# Output of a DFT surrogate (not calculations)

Within ML-r2SCAN, a dilute Zr dopant in titanium (Ti) in No. 194 is found to have a dissolution energy from the elemental solute of 0.32 eV.

Within ML-r2SCAN, a dilute Te dopant in fcc aluminum is found to have a dissolution energy from the elemental solute of 1.79 eV.